a-Si<sub>28</sub>Te<sub>54</sub>S<sub>18</sub> (at.%)
functional: an ML model of a learned potential
dens.: 3.82 g/cm^3